compound, theory, remark, E_form [eV per atom]
amorphous Sn38In37S25 oxide, ML-r²SCAN+rVV10, a learned potential made the glass, -1.83
"a-Si-B-O-N (cation ratio Si:B = 81:19, N/(N+O) = 0.79)", ML-r²SCAN+rVV10, a learned potential made the glass, -1.35
amorphous Sb4Se96, ML-r²SCAN+rVV10, a learned potential made the glass, 0.08
Hf0.39La0.35Zr0.26O0.482N0.895 glass, ML-r²SCAN+rVV10, a learned potential made the glass, -2.37
amorphous Sb27Ge21P15Te37, ML-r²SCAN+rVV10, a learned potential made the glass, 0.08
Ag36Ge11S45Te8 glass, ML-r²SCAN+rVV10, a learned potential made the glass, -0.15
42Ta2O5-26.1B2O3-31.9TiO2 glass (mol%), ML-r²SCAN+rVV10, a learned potential made the glass, -2.92
Si45B10N32H13 glass (2.156 g/cm3), ML-r²SCAN+rVV10, a learned potential made the glass, -0.48
amorphous Sc39Hf36Zr25 oxynitride with 55% N, ML-r²SCAN+rVV10, a learned potential made the glass, -2.62
Si43N57 glass (2.686 g/cm3), ML-r²SCAN+rVV10, a learned potential made the glass, -0.98
Sb39Se38Te23 glass, ML-r²SCAN+rVV10, a learned potential made the glass, -0.12
73.4SiO2-16.5B2O3-10.1Ta2O5 glass (mol%), ML-r²SCAN+rVV10, a learned potential made the glass, -2.87